README: all listed values are machine-learned estimates of what the stated method would give and should not be cited as calculations or measurements. Some random noise has been added.

Q: What is the estimated HSE06 binding energy (cost of moving the two defects far apart, all species neutral) for the Mn interstitial in the first coordination shell of Na substituting for Hf in hafnon, HfSiO4? A: about 7.9 eV.
For WNi4 on Si(111) with a single Li interstitial at the interface (remark: an idealized interface), estimated r2SCAN gives the segregation energy as about -0.8 eV.
Estimated HSE06 capture energy (drop in energy on adding one neutral interstitial to the neutral cluster) for interstitial Pt added to the vacancy-dopant cluster GeV in Si: 4.8 eV.
At the estimated HSE06 level, the defect-pair binding energy (all species neutral, positive for attraction) for Au at an interstitial site and an extra Au atom between lattice sites side by side in TiO2 (P42/mnm) is -0.26 eV.
Based on estimated HSE06, the attachment energy (one extra neutral interstitial joining a neutral cluster, positive if bound) for the complex formed when the Zr interstitial joins a complex of one vacancy and one Al on adjoining lattice sites in silicon is estimated at 2.7 eV.
The estimated HSE06 functional places the pairing energy (isolated neutral defects minus neutral pair, positive if bound) for the Ti interstitial directly beside substitutional C on the O site in TiO2 (P42/mnm) at 2.5 eV.
The table lists the estimated HSE06 binding energy (neutral pair relative to its separate neutral parts, positive if bound) for Bi occupying one Si site and one Sc atom in an interstitial position in adjacent positions in the α-quartz SiO2 lattice as 5.2 eV.
According to estimated r2SCAN, the interface segregation energy for the Pt interstitial located at the SiGe(001)/amorphous Al0.6Hf0.4O1.7 boundary (remark: an idealized interface; a learned potential made the glass) equals 0.0 eV.
Question: For an extra Pt atom between lattice sites at the interface that Si(001) forms with amorphous Ta0.9Nb0.1O2.5 (remark: an idealized interface; a learned potential made the glass), what is the best-site segregation energy in estimated r2SCAN? Answer: about -0.39 eV.
